Estimated by a model fitted to DFT

{"formula": "cubic CdS(110)/ZnF2(110) junction", "xc": "surrogate r2SCAN+rVV10", "interface separation energy [J m-2]": 0.4}